Predictions of a model fitted to DFT (not simulated directly).

| Crystal | Symmetry | Theory | Result |
|---|---|---|---|
| Ag4CoBr7 | P-1 | ML-r2SCAN+U | predicted hydrostatic deformation potential of the lowest direct gap (dE/d ln V) 1.04 eV |
| La2Ge3IrSi4 | P-4m2, #115 | ML-DFT (r2SCAN) | mass per unit volume 6.78 g/cm^3 |
| Ba4PdO6 | R-3c | ML-GW (G0W0@r2SCAN) | predicted SOC-corrected minimum direct gap 3.29 eV |
| Ni4IrBi3 | C2/m | ML-DFT (r2SCAN) | DFT+SOC formation energy 0.15 eV per atom |
| MgZnCr4O8 | I-4m2, #119 | ML-r2SCAN+U | vibrational contribution to the free energy at 200 K 71.0 meV/atom |
| Mg2Zr2Sn3Ge3Se10 | P-1, #2 | ML-hybrid DFT (HSE06) | predicted band gap with SOC 0.78 eV |
| Sn3H2PtC4O8 | P-1 | ML-r2SCAN+rVV10 shifted to the HSE06 gap | n∞ 2.06 |
| BZr4Cu | P4/mmm, #123 | ML-DFT (r2SCAN) | Poisson's coefficient ν 0.309 |
| Rh4LaZn | P4/mmm, #123 | ML-DFT (r2SCAN) | λ × ρ0 13.6 ×10⁻¹⁶ Ω m² |
| Al3Li5 | Cmmm | ML-DFT (r2SCAN) | imaginary part of the interband dielectric function at 2 eV 21.9 |
| TiMnPtAl | F-43m, #216 | ML-r2SCAN + spin-orbit coupling | CB spin splitting 0.1 meV |
| cubic BaS (100) deposited on MoSi2-type OsAl2 (001) | - | ML-r2SCAN+rVV10 with HSE06 band edges | conduction band offset ΔEc (positive if lower in OsAl2) -0.29 eV |